Estimated by a model fitted to DFT

Compound & Space group & Case & Functional & Result \\
\hline
monoclinic gallium sesquioxide & - & F$_{\mathrm{O}}$–Se$_{\mathrm{O}}$ pair & surrogate DFT-HSE06 & E$_b$ ((F$_{\mathrm{O}}$-Se$_{\mathrm{O}}$)$^{3+}$ formed from F$_{\mathrm{O}}^{+}$ + Se$_{\mathrm{O}}^{2+}$, positive means attraction) -0.48 eV \\
α-aluminum(III) oxide & R-3c & Sn$_{\mathrm{Al}}$–Cu$_{\mathrm{i}}$ pair & surrogate DFT-HSE06 & E$_b$ ((Sn$_{\mathrm{Al}}$-Cu$_{\mathrm{i}}$)$^{0}$ formed from Sn$_{\mathrm{Al}}^{-}$ + Cu$_{\mathrm{i}}^{+}$, positive means attraction) 1.14 eV \\
monoclinic hafnium(IV) oxide & P2$_1$/c & Ca$_{\mathrm{Hf}}$–Ca$_{\mathrm{Hf}}$ pair & surrogate DFT-HSE06 & E$_b$ ((Ca$_{\mathrm{Hf}}$-Ca$_{\mathrm{Hf}}$)$^{-}$ formed from Ca$_{\mathrm{Hf}}^{-}$ + Ca$_{\mathrm{Hf}}^{0}$, positive means attraction) 1.07 eV \\
monoclinic zirconium(IV) oxide & P2$_1$/c & I$_{\mathrm{O}}$–La$_{\mathrm{Zr}}$ pair & ML-DFT-HSE06 & E$_b$ (neutral pair from neutral constituents, positive means attraction) 4.79 eV \\
4H-carborundum & P6$_3$mc & Ti$_{\mathrm{Si}}$–C$_{\mathrm{i}}$ pair & ML-predicted DFT-HSE06 & E$_b$ (neutral pair from neutral constituents, positive means attraction) 1.17 eV \\
wurtzite gallium mononitride & P6$_3$mc & F$_{\mathrm{N}}$–Ga$_{\mathrm{i}}$ pair & ML-predicted DFT-HSE06 & E$_b$ ((F$_{\mathrm{N}}$-Ga$_{\mathrm{i}}$)$^{+}$ formed from F$_{\mathrm{N}}^{0}$ + Ga$_{\mathrm{i}}^{+}$, positive means attraction) 1.75 eV \\
diamond-cubic germanium & - & Sb on a lattice site neighboring the vanadium interstitial & ML-predicted DFT-HSE06 & E$_b$ ((Sb$_{\mathrm{Ge}}$-vanadium$_{\mathrm{i}}$)$^{+}$ formed from Sb$_{\mathrm{Ge}}^{+}$ + vanadium$_{\mathrm{i}}^{0}$, positive means attraction) 0.16 eV \\
monoclinic hafnium zirconate & Pc & Mg$_{\mathrm{Zr}}$–Si$_{\mathrm{Zr}}$ pair, ordered alloy phase & ML-DFT-HSE06 & E$_b$ (Fermi level at the host's own trapped hole's level, positive means attraction) 0.75 eV \\
bixbyite In2O3 & Ia-3 & P on In's site next to a vacancy of In & ML-estimated DFT-HSE06 & E$_b$ (E$_F$ at the CBM, positive means attraction) 2.72 eV \\